Learned estimates of DFT results for materials that may not exist (not simulated directly):

Q: What does ML-DFT (r2SCAN) give for Ba<sub>2</sub>SrSb<sub>3</sub>As<sub>6</sub>Pd<sub>12</sub> [P4/mmm]?
A: The fraction of incident sunlight absorbed by an opaque specimen is 42.8 %.

Task: estimate the ML-DFT (r2SCAN) result for V<sub>2</sub>Ni<sub>5</sub>Si<sub>2</sub> [P-1].
Answer: fraction of incident sunlight absorbed by an opaque specimen 40.3 %

Task: estimate the ML-DFT (r2SCAN) result for Ca<sub>8</sub>Mg<sub>2</sub>NiPt [Imm2].
Answer: fraction of incident sunlight absorbed by an opaque specimen 31.5 %

Q: What does ML-DFT (r2SCAN) give for RuCo<sub>2</sub> [P6<sub>3</sub>/mmc]?
A: The fraction of incident sunlight absorbed by an opaque specimen is 30.5 %.

Task: estimate the ML-DFT (r2SCAN) result for Lu<sub>4</sub>Si<sub>2</sub>N [I4/mmm].
Answer: fraction of incident sunlight absorbed by an opaque specimen 53.8 %

Q: What does ML-DFT (r2SCAN) give for La8InSi3Sn4 [P-3m1]?
A: The fraction of incident sunlight absorbed by an opaque specimen is 50.8 %.

Q: What does ML-DFT (r2SCAN) give for Ti<sub>5</sub>MoRu<sub>4</sub> [P4/mmm]?
A: The fraction of incident sunlight absorbed by an opaque specimen is 41.0 %.

Q: What does ML-DFT (r2SCAN) give for TaCu<sub>2</sub>Zn [P4/mmm]?
A: The fraction of incident sunlight absorbed by an opaque specimen is 32.3 %.

Task: estimate the ML-DFT (r2SCAN) result for Hf<sub>2</sub>TiFe<sub>2</sub>In<sub>3</sub> [Amm2].
Answer: fraction of incident sunlight absorbed by an opaque specimen 42.9 %

Task: estimate the ML-DFT (r2SCAN) result for VRuSi [Ima2].
Answer: fraction of incident sunlight absorbed by an opaque specimen 42.1 %

Task: estimate the ML-DFT (r2SCAN) result for La2Rh5C2Sb [P4/mbm].
Answer: fraction of incident sunlight absorbed by an opaque specimen 48.4 %

Q: What does ML-DFT (r2SCAN) give for Zr<sub>6</sub>AuC<sub>4</sub> [Cmcm]?
A: The fraction of incident sunlight absorbed by an opaque specimen is 49.3 %.

Task: estimate the ML-DFT (r2SCAN) result for Mg<sub>7</sub>Si<sub>2</sub>B<sub>10</sub> [I4mm].
Answer: fraction of incident sunlight absorbed by an opaque specimen 43.7 %

Task: estimate the ML-DFT (r2SCAN) result for AgCu<sub>6</sub>Ge<sub>2</sub> [C2/m].
Answer: fraction of incident sunlight absorbed by an opaque specimen 28.2 %

Task: estimate the ML-DFT (r2SCAN) result for ordered ZnIn<sub>1.75</sub>Al<sub>0.25</sub> [P-3m1].
Answer: fraction of incident sunlight absorbed by an opaque specimen 13.9 %

Q: What does ML-r²SCAN+rVV10 give for BaLaAg2Mo2 [P-3m1]?
A: The fraction of incident sunlight absorbed by an opaque specimen is 42.8 %.